# Approximate values from a learned model for possibly hypothetical materials (not first-principles results)

We ran ML-r2SCAN+rVV10 on Gd₄GeAsS₂ in P2/m, no. 10 and found that its interband imaginary permittivity ε″ at 2 eV is 7.5.
When Sn–N glass (44 at.% Sn and 56 at.% N, ρ = 2.686 g/cm³) is calculated with ML-r2SCAN with HSE06's shift (remark: a learned potential made the glass; this method failed a lab check), the refractive index at 633 nm is 2.78.
We ran ML-r2SCAN+rVV10 on Pb(001) deposited on CaTiO₃(100) (remark: this method failed a lab check) and found that its W_adh (upper limit 2 × metal surface energy) is 0.450 J m⁻².
When TiO(NO₃)₂ in Pnma, no. 62 is calculated with ML-r2SCAN+rVV10, the predicted Eg (direct) is 2.78 eV.
We ran ML-DFT-r2SCAN on RbReO₄ in I4₁/amd, no. 141 and found that its ab-plane hole mass is 8.4 m₀.
We ran ML-DFT-r2SCAN on Fr2HfF6 in P-62m and found that its spin-orbit-corrected formation energy per atom is -3.63 eV/atom.
We ran ML-r2SCAN+rVV10 on Ca₃La₃As₅Se in C2/m, no. 12 and found that its electrical resistivity times electron mean free path (ρ·λ) for transport along the best axis is 47.2 ×10⁻¹⁶ Ω m².
When Mn₂MgGe₃Te₆ in C2/m, no. 12 is calculated with ML-r2SCAN+rVV10 shifted to the HSE06 gap, the direct optical absorption onset E_onset at 10 μm⁻¹ is 1.33 eV.
We ran ML-r2SCAN+rVV10 with HSE06 band edges on Si on S's site in AlPS4 in P-42c (remark: further charges may be stable) and found that its transition level ε(-/0) measured down from the CBM is 1.14 eV.
We ran ML-DFT-r2SCAN on ErFe2Ga2C in P4/mmm and found that its bulk-to-shear modulus ratio is 1.56.
When Bi2N2Se3 in P-1 is calculated with ML-r2SCAN+rVV10 shifted to the HSE06 gap, the static refractive index n(0) is 3.42.
We ran ML-DFT-r2SCAN on Cu₂OF₂ in Fddd, no. 70 and found that its vibrational contribution to the free energy at 100 K is 50.9 meV atom⁻¹.